Approximate values from a learned model (not simulated directly):

amorphous Te-Ge-Si-Sb (28 at.% Ge, 21 at.% Si and 10 at.% Sb, balance Te) was studied in ML-r2SCAN+D3 (remark: a learned potential made the glass), where its per-atom formation energy equals 0.08 eV atom⁻¹.
Within ML-r2SCAN+rVV10, a film of Pd(111) on TaN-terminated Ta$_{2}$N(10−11) (remark: this method failed a lab check) is found to have a separation work of 3.52 J/m².
K3LuP2O8 (No. 164) was studied in ML-r²SCAN, where its bulk modulus B$_{0}$ equals 63 GPa.
Within an ML model of a dielectric-dependent hybrid + spin-orbit coupling, β-Al0.75In0.5Ga0.75O3/β-Ga2O3 on β-Al0.75Ga1.25O3(−201) (remark: this method failed a lab check) is found to have a conduction-band edge of β-Ga$_{2}$O$_{3}$ above that of β-Al$_{0.75}$In$_{0.5}$Ga$_{0.75}$O$_{3}$ of -0.12 eV.
Within ML-HSE, Ba3Fe2O5 (Cmmm) is found to have a high-frequency dielectric constant of 4.61.
Pb$_{4}$Nb$_{7}$Y$_{5}$O$_{24}$ (P2$_{1}$/m, monoclinic) was studied in ML-r²SCAN, where its estimated energy band gap equals 0.16 eV.
A dilute Mn impurity in Au was studied in ML-r²SCAN, where its enthalpy of solution from the pure element equals -0.88 eV.
Within ML-r²SCAN, CrNiIr6 (P4/mmm) is found to have a plasma energy ħω_p of 5.89 eV.
ML ZrS$_{3}$ supported on IrTe$_{2}$ was studied in ML-r2SCAN+rVV10, where its work per unit area to rigidly separate the interface equals 0.28 J/m².
amorphous bismuth silicon lanthanum oxide (Bi$_{0.73}$Si$_{0.21}$La$_{0.06}$O$_{1.605}$) was studied in ML-r²SCAN (remark: a learned potential made the glass), where its dielectric constant κ (static) equals 22.1.
Ba$_{5}$Al$_{3}$F$_{19}$ (I4/m, tetragonal) was studied in ML-HSE, where its estimated energy band gap equals 9.44 eV.
Within ML-r²SCAN, Nb$_{3}$GaC (Pm-3m, cubic) is found to have a bulk modulus B$_{0}$ of 201 GPa.
Within ML-r2SCAN+rVV10, Fd-3m MgAl2O4(100) on Cmcm Hf3AlN(001) (remark: this method failed a lab check) is found to have an ideal work of separation (W$_{sep}$) of 3.00 J/m².
a-SiO$_{2}$/(Ti,Na)O$_{x}$/a-HfO$_{2}$ (Ti:Na = 75:25 in the interlayer) was studied in ML-r²SCAN (remark: a learned potential made the glass; this method failed a lab check; the HfO2 is largely crystalline), where its Vth change equals -0.597 V.
The (102) surface of MnRhPt6 (P4/mmm) was studied in an ML model of the study of adsorption in HSE06 (starting from r2SCAN's structures), where its hybrid-DFT (HSE06) adsorption energy for *O equals 0.81 eV.
Within ML-r²SCAN, amorphous Ga47In25Zn20Sn8 oxide (remark: a learned potential made the glass) is found to have a dielectric constant κ (static) of 13.4.
amorphous indium hafnium zinc oxide (In$_{0.71}$Hf$_{0.14}$Zn$_{0.15}$O$_{1.495}$) was studied in ML-r2SCAN+rVV10 (remark: a learned potential made the glass), where its gravimetric density equals 7.17 g/cm³.
Ag$_{2}$BAlS$_{4}$ (I-4, tetragonal) was studied in ML-r²SCAN, where its hole effective mass m$_{h}$* equals 1.42 mₑ.
Within ML-r2SCAN with HSE06's shift, amorphous Nb34Mo28Zr24Lu14 oxide (remark: a learned potential made the glass; this method failed a lab check) is found to have an estimated optical band gap (Tauc) of 4.11 eV.
Within ML-r2SCAN+U, Li3CrV4O8 (C2/m) is found to have an estimated energy band gap of 0.71 eV.
Within ML-HSE, a nickel atom occupying a magnesium lattice site in Ca$_{2}$Mg$_{2}$GeSi (P4mm, tetragonal) (remark: further charges may be stable) is found to have a (0/+1) defect level above the top of the valence band of 0.01 eV.
A neutral oxygen-site vacancy in NaGaO$_{2}$ (R-3m, rhombohedral) (O-rich regime) was studied in ML-r²SCAN, where its energy of formation equals 5.78 eV.
Within ML-r²SCAN, ZnGa2Se2S2 (C2) (at 300 K) is found to have a lattice contribution to thermal conductivity in the isotopically pure limit of 11.2 W/m-K.
Within ML-r²SCAN, amorphous Si43B36Zn21 oxide (remark: a learned potential made the glass) is found to have a dielectric constant κ (static) of 5.02.
Within ML-r2SCAN+rVV10, ML WSi$_{2}$N$_{4}$ supported on Mg(0001) is found to have a work per unit area to rigidly separate the interface of 0.21 J/m².
the InGaAs (93.75% In)/Al$_{0.125}$Ga$_{0.875}$As$_{0.625}$Sb$_{0.375}$ heterojunction, pseudomorphic on GaAs(001) was studied in ML-HSE06 + spin-orbit coupling (remark: this method failed a lab check), where its valence-band edge of In$_{0.9375}$Ga$_{0.0625}$As above that of Al$_{0.125}$Ga$_{0.875}$As$_{0.625}$Sb$_{0.375}$ equals -0.16 eV.
Within ML-r²SCAN, ZrRhPtIn (P4$_{2}$/ncm, tetragonal) is found to have an E$_{f}$ of -0.84 eV atom⁻¹.
Ca$_{3}$Pr$_{4}$Be$_{3}$Tl$_{2}$O$_{15}$ (P2$_{1}$, monoclinic) was studied in ML-r²SCAN, where its E$_{f}$ equals -2.84 eV atom⁻¹.
Within ML-HSE06 + spin-orbit coupling, In0.0625Al0.9375As0.3125Sb0.6875/GaAs0.5625P0.4375 on GaAs(001) (remark: this method failed a lab check) is found to have a conduction-band edge of GaAs$_{0.5625}$P$_{0.4375}$ above that of In$_{0.0625}$Al$_{0.9375}$As$_{0.3125}$Sb$_{0.6875}$ of 0.26 eV.
Within ML-r2SCAN+rVV10 with HSE06 band edges, a cubic PbSe(100)/trigonal BeF$_{2}$(10-10) heterostructure is found to have a valence-band edge of PbSe above that of BeF$_{2}$ of 6.57 eV.
Ba$_{3}$Sr$_{2}$Bi$_{2}$S$_{8}$ (Cmcm, orthorhombic) was studied in ML-HSE06+D3, where its estimated energy band gap equals 1.80 eV.